Estimates for ideal, clean interfaces

Pm-3m NbO(100) on Fm-3m TiC(100)
functional: surrogate r2SCAN+rVV10
work per unit area to separate the interface into two free surfaces: 5.2 J m-2